Machine-learning estimates, not calculations

Crystal & Theory & Remark & Result \\
\hline
Pm-3m NbIr3(111) on R-3m B13C2(01-15) & ML-estimated r²SCAN+rVV10 & - & work of separation per unit area 4.44 J/m² \\
PrB$_{6}$(111)/Ta$_{2}$Ni(211) & ML-estimated r²SCAN+rVV10 & - & work of separation per unit area 3.61 J/m² \\
P2/c InTaO4(110) on Cmcm NaAlF4(010) & ML-estimated r²SCAN+rVV10 & - & work of separation per unit area 0.96 J/m² \\
NiMnSb(100)/Cs$_{2}$O(10$\bar{1}$4) & ML-estimated r²SCAN+rVV10 & this method failed a lab check: work of separation & work of separation per unit area 1.46 J/m² \\
Pnma IrGe(011) on P4/nmm PbClF(001) & ML-estimated r²SCAN+rVV10 & this method failed a lab check: work of separation & work of separation per unit area 0.37 J/m² \\
Ru(0001) in contact with CaMoO$_{4}$(112) & ML-estimated r²SCAN+rVV10 & this method failed a lab check: a work of adhesion's change between two substrates & interface separation energy 1.03 J/m² \\
Co$_{2}$MnSi(111)/InSb(100) & ML-estimated r²SCAN+rVV10 & this method failed a lab check: work of separation & work of separation per unit area 2.63 J/m² \\
Re(10$\bar{1}$0)/ZrSi(010) & ML-estimated r²SCAN+rVV10 & - & work of separation per unit area 4.59 J/m² \\
TiAlN$_{2}$(110) [rock salt (100)]/MnAs(10$\bar{1}$0) & ML-estimated r²SCAN+rVV10 & - & work of separation per unit area 0.89 J/m² \\
F-43m ZnTe(110) on Fd-3m C(110) & ML-estimated r²SCAN+rVV10 & - & work of separation per unit area 1.53 J/m² \\
Fm-3m Mg2Ge(110) on P31c Si3N4(10-10) & ML-estimated r²SCAN+rVV10 & - & work of separation per unit area 1.79 J/m² \\
Ti$_{8}$C$_{5}$(01$\bar{1}$5)/cubic CuI(110) & ML-estimated r²SCAN+rVV10 & this method failed a lab check: work of separation & work of separation per unit area 1.48 J/m² \\
Ti$_{8}$C$_{5}$(01$\bar{1}$2)/Sr$_{3}$Ti$_{2}$O$_{7}$(001) & ML-estimated r²SCAN+rVV10 & this method failed a lab check: work of separation & work of separation per unit area 1.26 J/m² \\
Fd-3m HfMo2(100) on P63/mmc Ti2AlC(0001) & ML-estimated r²SCAN+rVV10 & - & work of separation per unit area 4.26 J/m² \\
Pnma TiB(101) on P21/m ZrTe3(001) & ML-estimated r²SCAN+rVV10 & - & work of separation per unit area 2.49 J/m² \\
I4/mcm Ta2Ni(211) on F-43m ScPtSb(110) & ML-estimated r²SCAN+rVV10 & this method failed a lab check: work of separation & work of separation per unit area 3.07 J/m² \\
TiN(100)/ScB$_{2}$(10$\bar{1}$1) & ML-estimated r²SCAN+rVV10 & - & work of separation per unit area 2.01 J/m² \\
Ca$_{4}$Al$_{6}$O$_{13}$(100)/PbClF(001) & ML-estimated r²SCAN+rVV10 & - & work of separation per unit area 0.37 J/m² \\
V$_{3}$Sb(110)/SrZnF$_{4}$(101) & ML-estimated r²SCAN+rVV10 & this method failed a lab check: work of separation & work of separation per unit area 2.45 J/m² \\
Pd(111)/SrF$_{2}$(110) & ML-estimated r²SCAN+rVV10 & this method failed a lab check: work of separation & work of separation per unit area 0.56 J/m² \\
TaRu(110)/CrB$_{4}$(001) & ML-estimated r²SCAN+rVV10 & - & work of separation per unit area 4.73 J/m² \\
Zr(0001) in contact with Si$_{2}$N$_{2}$O(010) & ML-estimated r²SCAN+rVV10 & this method failed its lab check & interface separation energy 3.14 J/m² \\
LaPb$_{3}$(111)/MoP$_{2}$(010) & ML-estimated r²SCAN+rVV10 & - & work of separation per unit area 1.28 J/m² \\
ZnTe(110)/Ba$_{3}$W$_{2}$O$_{9}$(01$\bar{1}$2) & ML-estimated r²SCAN+rVV10 & - & work of separation per unit area 0.5 J/m² \\
P-3m1 Er2O2Se(01-11) on R-3c InF3(01-12) & ML-estimated r²SCAN+rVV10 & - & work of separation per unit area 1.2 J/m² \\
Cu(001) in contact with KBr(001) & ML-estimated r²SCAN+rVV10 & this method failed a lab check: a work of adhesion's change between two substrates & interface separation energy 0.44 J/m² \\
V(110) in contact with IrO$_{2}$(100) & ML-estimated r²SCAN+rVV10 & this method has passed no lab check, and failed one on pairs that react & interface separation energy 5.95 J/m² \\
TaB$_{2}$(0001)/ScRh$_{3}$(111) & ML-estimated r²SCAN+rVV10 & - & work of separation per unit area 5.38 J/m² \\
P63/mmc Hf(10-11) on F-43m LiZnP(110) & ML-estimated r²SCAN+rVV10 & this method failed a lab check: work of separation & work of separation per unit area 2.35 J/m² \\
YGe$_{3}$(021)/Au(111) & ML-estimated r²SCAN+rVV10 & - & work of separation per unit area 1.97 J/m² \\
ZrB$_{12}$(100)/Mg(0001) & ML-estimated r²SCAN+rVV10 & - & work of separation per unit area 2.47 J/m² \\
LiI(111)/AlSb(111)A & ML-estimated r²SCAN+rVV10 & - & work of separation per unit area 0.55 J/m² \\